formula, space group, case, method, ionization energy [eV]
Be2TiSiN4, I-42m, (102) surface, ML-DFT-r2SCAN, 5.39